Machine-learning estimates, not calculations

| Crystal | Space group | System | Functional | Defect-pair binding energy for F_i(-1) + Li_i(+1) → F_i–Li_i(0) [eV] |
|---|---|---|---|---|
| wurtzite GaN | P63mc | first-neighbour pair formed by the Li_i defect and the F_i defect | ML-HSE06 | 0.91 |